# Machine-learning estimates for materials that may not exist

When the MgO(100) [Fm-3m]/ThO₂(111) [Fm-3m] interface is calculated with ML-r²SCAN+rVV10, the potential step due to the interface dipole is -0.28 eV. When the PdSb₂(100) [Pa-3]/CsPbBr₃(010) [Pnma] interface is calculated with ML-r²SCAN+rVV10, the potential step due to the interface dipole is -0.48 eV. We ran ML-r²SCAN+rVV10 on the ScPt₃(100) [Pm-3m]/TiO₂(112) [I4₁/amd] interface and found that its potential step due to the interface dipole is -0.91 eV. We ran ML-r²SCAN+rVV10 on the HfB₂(0001) [P6/mmm]/Cu₂WS₄(001) [I-42m] interface and found that its potential step due to the interface dipole is -0.27 eV. We ran ML-r²SCAN+rVV10 on R-3c PrAlO3(10-14) on F-43m GaAs(110) and found that its potential step due to the interface dipole is -1.32 eV. When the TiAl(110) [P4/mmm]/La₂O₂S(0001) [P-3m1] interface, coincidence cell 2 is calculated with ML-r²SCAN+rVV10, the potential step due to the interface dipole is 1.88 eV. We ran ML-r²SCAN+rVV10 on P63/mmc WS2(0001) on R-3m Al4C3(0001) and found that its potential step due to the interface dipole is 0.29 eV. When the Ca₂Ta₂O₇(110) [Fd-3m]/Si₃N₄(10-10) [P6₃/m] interface is calculated with ML-r²SCAN+rVV10, the potential step due to the interface dipole is -1.84 eV. We ran ML-r²SCAN+rVV10 on the GeS(100) [Pnma]/MgTe(10-10) [P6₃mc] interface and found that its potential step due to the interface dipole is -0.77 eV. We ran ML-r²SCAN+rVV10 on the Au(111) [Fm-3m]/KCl(100) [Fm-3m] interface and found that its potential step due to the interface dipole is 1.12 eV. We ran ML-r²SCAN+rVV10 on Pm-3m SrZrO3(100) on R3m MoS2(0001) and found that its potential step due to the interface dipole is -0.05 eV. When the Y₂O₃(110) [Ia-3]/BiFeO₃(11-20) [R3c] interface is calculated with ML-r²SCAN+rVV10, the potential step due to the interface dipole is -1.78 eV. We ran ML-r²SCAN+rVV10 on the ScPt₃(100) [Pm-3m]/AlGaN₂(100) [Pmc2₁] [wurtzite (11-20)] interface, coincidence cell 2 and found that its potential step due to the interface dipole is 0.20 eV. We ran ML-r²SCAN+rVV10 on the InGaN₂(010) [Pmc2₁] [wurtzite (10-10)]/LaAsTe(101) [Pnma] interface and found that its potential step due to the interface dipole is 0.45 eV. We ran ML-r²SCAN+rVV10 on the CdTe(110) [F-43m]/Ta₃N₅(023) [Cmcm] interface and found that its potential step due to the interface dipole is 0.07 eV. We ran ML-r²SCAN+rVV10 on the Fe₄N(100) [Pm-3m]/CuAlO₂(10-10) [P6₃/mmc] interface and found that its potential step due to the interface dipole is 0.08 eV.